# Values estimated by a neural network for materials that may not exist

Ca on AlGaN2(000-1) by ML-r2SCAN with HSE06 band edges (remark: this method failed a lab check) => electron barrier 2.0 eV
Nb5Si3 in contact with SiGe(110) by ML-r2SCAN with HSE06 band edges (remark: this method failed a lab check) => electron barrier 0.6 eV
HfNi2Ga in contact with Si(001), with Ga segregation by ML-r2SCAN with HSE06 band edges (remark: this method failed a lab check) => electron barrier 0.4 eV
WIr on β-Ga2O3(001) by ML-r2SCAN with HSE06 band edges (remark: this method failed a lab check) => electron barrier 0.6 eV
TiCu in contact with ZnO(000-1) by ML-r2SCAN with HSE06 band edges (remark: this method failed a lab check) => electron barrier 0.0 eV
HfOs in contact with O-terminated diamond(111) by ML-r2SCAN with HSE06 band edges (remark: this method failed a lab check) => electron barrier 3.8 eV
TaSn2 on 3C-SiC(001) by ML-r2SCAN with HSE06 band edges (remark: this method failed a lab check) => electron barrier 0.4 eV
CuS2 in contact with ZnS(001) by ML-r2SCAN with HSE06 band edges (remark: this method failed a lab check) => electron barrier 2.0 eV
Ti5Ge3 in contact with InGaP2(110) by ML-r2SCAN with HSE06 band edges (remark: this method failed a lab check) => electron barrier 0.8 eV
Rh2Si in contact with diamond(111) by ML-r2SCAN with HSE06 band edges (remark: this method failed a lab check) => electron barrier 4.4 eV
Au3Zn in contact with GaN(0001) by ML-r2SCAN with HSE06 band edges (remark: this method failed a lab check) => electron barrier 0.9 eV
LaZn4 in contact with Si(001) by ML-r2SCAN with HSE06 band edges (remark: this method failed a lab check) => electron barrier 0.3 eV
YIr in contact with Si(110), with Be segregation by ML-r2SCAN with HSE06 band edges (remark: this method failed a lab check) => electron barrier 0.5 eV
CuSe2 in contact with GaAs(001) by ML-r2SCAN with HSE06 band edges (remark: this method failed a lab check) => electron barrier 0.8 eV
ReB2 in contact with Si(111) by ML-r2SCAN with HSE06 band edges (remark: this method failed a lab check) => electron barrier 0.5 eV
OsB2 in contact with InP(001) by ML-r2SCAN with HSE06 band edges (remark: this method failed a lab check) => electron barrier 0.3 eV
PdSn4 in contact with 3C-SiC(001) by ML-r2SCAN with HSE06 band edges (remark: this method failed a lab check) => electron barrier 0.5 eV
VB2 in contact with GaN(0001) by ML-r2SCAN with HSE06 band edges (remark: this method failed a lab check) => electron barrier 1.3 eV
Zr3Au in contact with Ge(111) by ML-r2SCAN with HSE06 band edges (remark: this method failed a lab check) => electron barrier 0.4 eV
Nb3Ir in contact with Si(110), with Y segregation by ML-r2SCAN with HSE06 band edges (remark: this method failed a lab check) => electron barrier 0.4 eV
FeB4 in contact with ZnO(10-10) by ML-r2SCAN with HSE06 band edges (remark: this method failed a lab check) => electron barrier -0.2 eV
V3Ge in contact with AlGaN2(10-10) by ML-r2SCAN with HSE06 band edges (remark: this method failed a lab check) => electron barrier 1.6 eV
VSi2 in contact with diamond(110) by ML-r2SCAN with HSE06 band edges (remark: this method failed a lab check) => electron barrier 4.3 eV
IrSn on O-terminated diamond(110) by ML-r2SCAN with HSE06 band edges (remark: this method failed a lab check) => electron barrier 3.8 eV
Mo3Ge on β-Ga2O3(100) by ML-r2SCAN with HSE06 band edges (remark: this method failed a lab check) => electron barrier 0.5 eV
ScPt3 in contact with Si(110) by ML-r2SCAN with HSE06 band edges (remark: this method failed a lab check) => electron barrier 0.6 eV
Zr2Ag in contact with 4H-SiC(000-1) by ML-r2SCAN with HSE06 band edges (remark: this method failed a lab check) => electron barrier 1.3 eV
HfRu on Ge(001) by ML-r2SCAN with HSE06 band edges (remark: this method failed a lab check) => electron barrier 0.5 eV
HfRh on Si(001), with segregated W by ML-r2SCAN with HSE06 band edges (remark: this method failed a lab check) => electron barrier 0.4 eV
Y2In in contact with AlGaN2(0001) by ML-r2SCAN with HSE06 band edges (remark: this method failed a lab check) => electron barrier 1.1 eV
NiGe in contact with α-Ga2O3(0001) by ML-r2SCAN with HSE06 band edges (remark: this method failed a lab check) => electron barrier 1.3 eV
TiB in contact with ZnO(0001) by ML-r2SCAN with HSE06 band edges (remark: this method failed a lab check) => electron barrier -0.6 eV